Surrogate-model predictions

{"formula": "B2 YAg (111)/hexagonal Ti2AlC (0001) stack", "xc": "ML-predicted r2SCAN+rVV10", "interface separation energy [J m⁻²]": 3.02}
{"formula": "tetragonal K2HgO2 (001)/monoclinic TaON (111) stack", "xc": "ML-predicted r2SCAN+rVV10", "interface separation energy [J m⁻²]": 0.41}
{"formula": "orthorhombic YSi (010)/cubic Si (100) stack", "xc": "ML-predicted r2SCAN+rVV10", "remark": "this method failed a lab check: work of separation", "interface separation energy [J m⁻²]": 1.91}
{"formula": "tetragonal SrMoO4 (001)/tetragonal ZnGa2Se4 (100) stack", "xc": "ML-predicted r2SCAN+rVV10", "interface separation energy [J m⁻²]": 0.27}
{"formula": "α-Pt2Si (100)/rhombohedral KLaO2 (0001) stack", "xc": "ML-predicted r2SCAN+rVV10", "remark": "this method failed a lab check: work of separation", "interface separation energy [J m⁻²]": 0.53}
{"formula": "tetragonal TiAl3 (001)/zircon-type HfSiO4 (101) stack", "xc": "ML-predicted r2SCAN+rVV10", "remark": "this method failed a lab check: work of separation", "interface separation energy [J m⁻²]": 1.59}
{"formula": "hexagonal Hf (10-10)/orthorhombic Y4C5 (010) stack", "xc": "ML-predicted r2SCAN+rVV10", "interface separation energy [J m⁻²]": 3.68}
{"formula": "P4/mbm Ta3B2(100) on P63/mmc Dy(0001)", "xc": "ML-predicted r2SCAN+rVV10", "interface separation energy [J m⁻²]": 3.61}
{"formula": "cubic ZrB12 (100)/cubic GaP (100) stack", "xc": "ML-predicted r2SCAN+rVV10", "remark": "this method failed a lab check: work of separation", "interface separation energy [J m⁻²]": 2.7}
{"formula": "cubic TaC (100)/bcc W (111) stack", "xc": "ML-predicted r2SCAN+rVV10", "interface separation energy [J m⁻²]": 3.56}
{"formula": "cubic SnTe (111)/cubic Na2S (111) stack", "xc": "ML-predicted r2SCAN+rVV10", "interface separation energy [J m⁻²]": 0.42}
{"formula": "cubic TbHg (100)/trigonal SrMg2N2 (10-11) stack", "xc": "ML-predicted r2SCAN+rVV10", "remark": "this method failed a lab check: work of separation", "interface separation energy [J m⁻²]": 1.74}
{"formula": "Fm-3m MgSe(100) on P4/nmm ThOTe(001)", "xc": "ML-predicted r2SCAN+rVV10", "interface separation energy [J m⁻²]": 0.25}
{"formula": "monoclinic CuAl (001)/tetragonal CoGa3 (001) stack", "xc": "ML-predicted r2SCAN+rVV10", "interface separation energy [J m⁻²]": 2.62}
{"formula": "fcc Co (111)/orthorhombic ScGe2 (001) stack", "xc": "ML-predicted r2SCAN+rVV10", "interface separation energy [J m⁻²]": 3.19}
{"formula": "cubic SiGe (110)/rhombohedral SmSI (0001) stack", "xc": "ML-predicted r2SCAN+rVV10", "interface separation energy [J m⁻²]": 0.24}
{"formula": "Cmcm ScSi(111) on Im-3m Ta(110)", "xc": "ML-predicted r2SCAN+rVV10", "interface separation energy [J m⁻²]": 3.73}
{"formula": "pyrochlore Bi2Ir2O7 (100)/α-CdP2 (100) stack", "xc": "ML-predicted r2SCAN+rVV10", "remark": "this method failed a lab check: work of separation", "interface separation energy [J m⁻²]": 1.43}
{"formula": "orthorhombic Cu2GeTe3 (121)/tetragonal SnO2 (101) stack", "xc": "ML-predicted r2SCAN+rVV10", "remark": "this method failed a lab check: work of separation", "interface separation energy [J m⁻²]": 1.1}
{"formula": "body-centered tetragonal In (001)/half-Heusler YPtSb (100) stack", "xc": "ML-predicted r2SCAN+rVV10", "remark": "this method failed a lab check: work of separation", "interface separation energy [J m⁻²]": 1.6}
{"formula": "cubic KCl (100)/orthorhombic CsS (011) stack", "xc": "ML-predicted r2SCAN+rVV10", "interface separation energy [J m⁻²]": 0.18}
{"formula": "hexagonal MoC (10-10)/WC-type MoP (10-10) stack", "xc": "ML-predicted r2SCAN+rVV10", "interface separation energy [J m⁻²]": 2.76}
{"formula": "Cmcm ZrSi2(001) on R-3m Bi3Se4(0001)", "xc": "ML-predicted r2SCAN+rVV10", "interface separation energy [J m⁻²]": 1.12}
{"formula": "cubic V3Sb (110)/rhombohedral KErTe2 (10-14) stack", "xc": "ML-predicted r2SCAN+rVV10", "remark": "this method failed a lab check: work of separation", "interface separation energy [J m⁻²]": 1.82}
{"formula": "trirutile MgTa2O6 (100)/anti-Ruddlesden-Popper Ca4P2O (001) stack", "xc": "ML-predicted r2SCAN+rVV10", "interface separation energy [J m⁻²]": 1.19}
{"formula": "fluorite-type NiSi2 (111)/orthorhombic Nb3B4 (001) stack", "xc": "ML-predicted r2SCAN+rVV10", "interface separation energy [J m⁻²]": 3.97}
{"formula": "L10 NbIr (100)/orthorhombic Mo2C (111) stack", "xc": "ML-predicted r2SCAN+rVV10", "interface separation energy [J m⁻²]": 5.08}
{"formula": "R-3m Bi2Te3(0001) on Fm-3m SrO(100)", "xc": "ML-predicted r2SCAN+rVV10", "interface separation energy [J m⁻²]": 0.36}
{"formula": "fcc Pt (100)/cubic BP (100) stack", "xc": "ML-predicted r2SCAN+rVV10", "remark": "this method failed a lab check: work of separation", "interface separation energy [J m⁻²]": 4.72}
{"formula": "orthorhombic ZrTe5 (010)/cubic LaH2 (111) stack", "xc": "ML-predicted r2SCAN+rVV10", "interface separation energy [J m⁻²]": 1.41}
{"formula": "trigonal Ti2O (01-11)/orthorhombic KAuO2 (001) stack", "xc": "ML-predicted r2SCAN+rVV10", "remark": "this method failed a lab check: work of separation", "interface separation energy [J m⁻²]": 0.24}
{"formula": "hcp Os (10-11)/orthorhombic BaCu2Se2 (001) stack", "xc": "ML-predicted r2SCAN+rVV10", "remark": "this method failed a lab check: work of separation", "interface separation energy [J m⁻²]": 3.06}